Surrogate-model predictions

crystal; space group; system; functional; remark; result
4H-SiC; -; Cl_C-Sc_Si pair; ML-HSE06; -; energy released by the reaction Cl_C(-1) + Sc_Si(-1) → Cl_C–Sc_Si(-2) 0.78 eV
HfO2; Pca21; C_O-Ni_Hf complex; estimated HSE06; -; complex binding energy, C_O(+1) + Ni_Hf(-2) → C_O–Ni_Hf(-1) 2.02 eV
BN; F-43m; As_B-Zn_B pair; ML-predicted HSE06; -; binding energy of the complex formed via As_B(0) + Zn_B(-1) → As_B–Zn_B(-1) 0.32 eV
rutile SnO2; P42/mnm; vacancy of O next to interstitial Be; ML-predicted HSE06; -; binding energy (positive if they attract) (Fermi level at the valence band's top) -1.31 eV
quartz-type GeO2; -; nearest-neighbour pair of one In atom in place of a host Ge atom and the N_O substitutional defect; ML-estimated HSE06; -; reaction energy gain for In_Ge(0) + N_O(+2) → In_Ge–N_O(+2) 2.2 eV
AlAs; F-43m; interstitial I diffusion, zinc-blende, charge +3; ML-HSE06; -; activation energy for migration 1.88 eV
C; -; Ru_i [+2], diamond-cubic; ML-r2SCAN; -; migration barrier 3.22 eV
HfZrO4; Pc; Be interstitial adjacent to the K-on-Zr substitution, an ordered alloy; surrogate HSE06; -; binding energy (positive if they attract) (K_Zr(0) + Be_i(+2) → K_Zr–Be_i(+2)) 0.46 eV
hafnon, HfSiO4; -; nearest-neighbor pair of a Fe atom at an interstitial site and Ti in place of one Si atom; surrogate HSE06; -; pair binding energy at total charge -1 0.68 eV
β-Si3N4; -; complex of strontium substituting for silicon and a silicon vacancy; surrogate HSE06; shallow levels aren't counted; transition level above valence band (+2/+1) 0.07 eV
anatase TiO2; I41/amd; Mg on Ti's site next to Sb on Ti's site; ML-predicted HSE06; shallow levels aren't counted; transition level above valence band (+2/+1) 0.72 eV
sinoite (Si2N2O); -; Ga on N's site next to interstitial Si; surrogate HSE06; shallow levels aren't counted; +3/+2 charge-state transition energy above the VBM 0.2 eV
corundum (Al2O3); -; C_O-Cu_i pair; ML-predicted HSE06; shallow levels aren't counted; transition level above valence band (+7/+6) 0.35 eV
bulk 2H-MoS2; -; nearest-neighbor pair of interstitial Mn and an Al atom occupying a Mo site; ML-estimated HSE06; shallow levels aren't counted; energy of the 0/-1 transition above the valence band top 0.65 eV
β-Ga2O3; -; complex of the Mo-on-Ga substitution and substitutional Sn on the Ga site at nearest-neighbour separation; estimated HSE06; -; binding energy (positive if they attract) (Mo_Ga(+2) + Sn_Ga(+1) → Mo_Ga–Sn_Ga(+3)) -0.72 eV
hexagonal La2O3; P-3m1; As on La's site next to S on O's site; estimated HSE06; shallow levels aren't counted; transition level above valence band (0/-2) 3.77 eV
bulk 2H-WS2; -; Zr_int, q = +2; estimated HSE06; -; migration enthalpy 1.74 eV
WSe2; -; mobile interstitial Sb in the -1 charge state, bulk 2H; ML-HSE06; -; migration energy 1.2 eV
monoclinic ZrO2; -; nearest-neighbor pair of substitutional Si on the Zr sublattice and As on the Zr site; surrogate HSE06; -; binding energy of the neutral pair 0.5 eV
sphalerite (ZnS); -; Cu_i interstitial next to interstitial oxygen; estimated HSE06; -; binding energy of the -1 complex 1.29 eV
rock-salt MgO; -; nearest-neighbor pair of interstitial Mn and the Mg vacancy; surrogate HSE06; shallow levels aren't counted; transition level above valence band (+1/0) 2.68 eV
NiSi2; -; substitutional Cd on the Ni sublattice diffusing with a Ni vacancy, fluorite-type; surrogate r2SCAN; -; long-range migration barrier 3.12 eV
silicon; -; complex of a cobalt interstitial and an extra, interstitial oxygen atom; ML-estimated HSE06; shallow levels aren't counted; distance of the +1/0 level below the conduction band 0.03 eV
α-quartz SiO2; -; nearest-neighbour pair of the Ge-on-Si substitution and Cr at an interstitial site; ML-predicted HSE06; -; reaction energy gain for Ge_Si(0) + Cr_i(+2) → Ge_Si–Cr_i(+2) 0.11 eV
BeO; P63mc; vacancy-mediated Cu_Be (V_Be partner) with charge -3, wurtzite; ML-predicted HSE06; -; migration barrier 1.8 eV
In2O3; Ia-3; Lu atom at an interstitial site in charge state +3, bixbyite; estimated HSE06; -; migration enthalpy 1.82 eV
InP; F-43m; diffusing W interstitials in the 0 charge state, zinc-blende; ML-predicted HSE06; -; migration enthalpy 1.21 eV
bixbyite Y2O3; -; Si on O's site next to Ti on Y's site; ML-predicted HSE06; shallow levels aren't counted; energy of the +7/+5 transition above the valence band top 1.68 eV
In0.5Ga0.5As, with In and Ga in alternate (001) planes (the real alloy is mostly random); -; C_Ga-Si_Ga complex; estimated HSE06; -; reaction energy gain for C_Ga(+1) + Si_Ga(+1) → C_Ga–Si_Ga(+2) -0.24 eV
zinc-blende BAs; -; Na_B-O_As complex; surrogate HSE06; -; binding energy, neutral complex from neutral partners 3.04 eV
hexagonal GaN; -; C on Ga's site next to interstitial F; ML-estimated HSE06; -; binding energy when E_F lies at the conduction band's bottom 1.48 eV
zinc-blende GaAs; -; chlorine at an arsenic site beside a Cl_As substitution; ML-estimated HSE06; -; binding energy for all-neutral constituents 0.7 eV